According to ML-r2SCAN+U, GdV2AgNO8 [Amm2] has a shear modulus of 25.8 GPa.
According to ML-r2SCAN with hybrid band edges, the amorphous Sr0.7Hf0.3O1.3/4H-SiC interface (remark: a learned potential made the glass; this method failed a lab check) has an electron barrier of -0.20 eV.
According to ML-evGW0, potassium trivanadate [Pc] has an estimated band gap of 3.95 eV.
At the ML-r2SCAN+rVV10 level, a Pb(001)/fluorite-type CaF2(111) stack (remark: this method failed a lab check) shows a work of separation of 0.24 J/m².
At the ML-r2SCAN+rVV10 level, V_S (q = 0) in SnAs4S7 [P21/m] (S-rich growth conditions) shows a formation energy of 0.96 eV.
According to ML-r2SCAN+rVV10, MgZn2Te2Se [Imm2] has an estimated band gap of 2.12 eV.
At the ML-HSE06 level, Ca4Rh2O9 [C2/c] shows a static dielectric constant of 19.1.
According to ML-r2SCAN+rVV10, Cu2SnO5 [P63/mmc] has a hole mass of 3.16 m_e.
At the ML-r2SCAN level, Sc6Ni2Cu [Amm2] shows a bulk modulus of 79 GPa.
At the ML-r2SCAN level, La2SnPt3Ge4 [P-4m2] shows a plasma frequency of 3.83 eV.
At the ML-r2SCAN level, Tl2CuZnScSe4 [R3m] (remark: without LO-TO splitting) shows a highest zone-center phonon frequency of 257 cm⁻¹.
At the ML-r2SCAN+rVV10 level, LiZn6AlO8 [Pmn21] shows a hole mass of 2.39 m_e.
According to ML-r2SCAN, a dilute Y solute in Zn [Fm-3m] has a heat of solution from its element of -0.67 eV.
According to ML-HSE06, amorphous Ge26Sb15Se42S17 (remark: a learned potential made the glass) has an estimated gap without tail states of 2.16 eV.
According to an ML model of a dielectric-dependent hybrid + spin-orbit coupling, the Sr0.5Ca0.5TiO3/NaSbO3 heterojunction, coherently strained to (001)-oriented SrTiO3 (remark: this method failed a lab check) has a hole barrier from the first layer into the second of 1.03 eV.
According to ML-r2SCAN+rVV10, the (111) surface plane of ordered K0.5Na0.5Cu3S2 [Cm] has a surface energy of 0.51 J/m².
According to ML-r2SCAN+rVV10, Ba3SbP [P21/c] has an estimated band gap of 0.99 eV.
According to ML-PBEsol+U, CaV3O6 [Cmmm] has an electronic permittivity of 9.3.
According to ML-r2SCAN+rVV10, a Zn(0001)/tugarinovite-type WO2(100) stack (remark: this method failed a lab check) has a work of separation of 0.98 J/m².
At the ML-r2SCAN+rVV10 level, amorphous tellurium silicon oxide (Te0.87Si0.13O2) (remark: a learned potential made the glass) shows a Young's modulus of 47.0 GPa.
According to ML-HSE06, KUF4 [C2/m] has an estimated band gap of 2.04 eV.
According to ML-r2SCAN, the (101) surface plane of NaMn3AlO8 [P21] has an ionization potential of 5.83 eV.
According to ML-r2SCAN+rVV10, CaEuAsCl [R3m] has a bulk modulus of 40.3 GPa.
At the ML-r2SCAN level, amorphous W84Al8Ti8 (remark: a learned potential made the glass; the modulus is about 15% above a fully relaxed glass's) shows a Young's modulus of 211 GPa.